Learned estimates of DFT results for known or invented materials (not simulated directly).

[ML-r²SCAN] Co₃Fe₂V₅Ge₁₀ in Pmmm, #47: interband ε2 (1.5 eV) = 25.3
[ML-r2SCAN+rVV10] Bi₂AgBa in P4/nmm, #129: interband ε2 (1.5 eV) = 3.85
[ML-r²SCAN] Cu₃As₂Sn₉ in Immm, #71: interband ε2 (1.5 eV) = 44.6
[ML-r²SCAN] Al₂Ga₄La₃ in C2/m, #12: interband ε2 (1.5 eV) = 21.1